Estimated by a model fitted to DFT

crystal; theory; remark; work of separation per unit area [J m⁻²]
ScPt(110)/thallium hexachloroplatinate (110); ML-estimated r²SCAN+rVV10; this method failed a lab check: work of separation; 1.73
SrPd5(0001)/YMg(111); ML-estimated r²SCAN+rVV10; -; 5.05
zinc selenide (110)/barium magnesium niobate (0001); ML-estimated r²SCAN+rVV10; -; 0.52
potassium(111)/tetragonal hafnium oxide (101); ML-estimated r²SCAN+rVV10; this method failed a lab check: work of separation; 0.78
nickel monoaluminide (110)/bcc tungsten(100); ML-estimated r²SCAN+rVV10; -; 4.23
I-42d MgSiAs2(101) on Pm-3m KZnF3(110); ML-estimated r²SCAN+rVV10; -; 0.94
ruthenium(10-11)/CuAl(10-1); ML-estimated r²SCAN+rVV10; -; 4.37
vanadium(100)/magnesium sulfide (100); ML-estimated r²SCAN+rVV10; this method failed a lab check: work of separation; 1.46
Fm-3m Ag(100) on P6/mmm YSi2(11-20); ML-estimated r²SCAN+rVV10; -; 1.64
cubic germanium telluride (110)/cadmium tin arsenide (110); ML-estimated r²SCAN+rVV10; -; 0.76
MgAg(100)/lead telluride (100); ML-estimated r²SCAN+rVV10; this method failed a lab check: work of separation; 1.01
zirconium(10-10)/holmium monotelluride (100); ML-estimated r²SCAN+rVV10; -; 1.95
Pm-3m ZrIr3(100) on I4/mcm AgAuF4(100); ML-estimated r²SCAN+rVV10; this method failed a lab check: work of separation; 4.03
F-43m SiGe(110) on F-43m BP(110); ML-estimated r²SCAN+rVV10; -; 2.08
cobalt distannide (101)/Ba2Nb5O9(001); ML-estimated r²SCAN+rVV10; -; 1.1
Fd-3m Si(100) on Pnma CaSnO3(100); ML-estimated r²SCAN+rVV10; -; 2.4